Calculated results with some random noise added

Compound, Space group, System, Method, Remark, Result
bixbyite In2O3, -, F at an interstitial site with Mo on the In sublattice as its nearest neighbour, approximate HSE06, -, (+1/0) level measured from the valence band maximum 2.18 eV
monoclinic HfO2, -, Lu on Hf's site next to Sn on Hf's site, approximate HSE06, -, E(-1/-3) − E_VBM 4.7 eV
4H-SiC, -, boron in place of one carbon atom next to an oxygen interstitial, approximate HSE06, -, transition level for +2/+1 relative to the VBM -0.04 eV
α-quartz SiO2, -, Al in place of one Si atom paired with Mg on the Si site, approximate HSE06, Al_Si–Mg_Si(-3) may not be converged, energy of the -2/-3 transition above the valence band top 5.25 eV
"Hf0.5Zr0.5O2 in hafnia's polar orthorhombic form, with Hf and Zr in alternate (001) planes", -, W_Hf-V_O pair, approximate HSE06, some electrons of W_Hf–v_O(-3) may be the host's own; some electrons of W_Hf–v_O(-4) may be the host's own, transition level for -3/-4 relative to the VBM 5.38 eV
3C-GaP, -, complex of substitutional O on the P sublattice and a Zn atom occupying a Ga site, approximate HSE06, -, ε(0/-2) above the valence band maximum 1.42 eV
α-Al2O3, -, Ti_Al substitution, approximate HSE06, -, position of the 0/-1 level above the VBM 6.36 eV
HfSiO4, I41/amd, Al on Si's site next to F on O's site, approximate HSE06, Al_Si–F_O(-2) has rearranged away from the named sites; the host may rearrange around Al_Si–F_O(-2), location of ε(0/-2) above the valence band edge 6.25 eV
wurtzite AlN, P63mc, Be_Al substitutional defect as a nearest neighbour of B occupying one Al site, approximate HSE06, the host may rearrange around B_Al–Be_Al(+1), ε(+1/0) referenced to the valence band edge 0.17 eV
zinc-blende CdTe, F-43m, P substituting for Te immediately neighbouring one Na atom in place of a host Cd atom, approximate HSE06, -, -1/-2 charge-state transition energy above the VBM 1.07 eV
monoclinic ZrO2, P21/c, V_O-V_O pair, approximate HSE06, -, E(+3/+2) − E_VBM 3.7 eV
BN, F-43m, 1NN complex of Be at a site normally held by B with a vacant B site, approximate HSE06, Be_B–v_B can rearrange into a lower defect, thermodynamic charge transition level (-1/-2) from the valence band 3.55 eV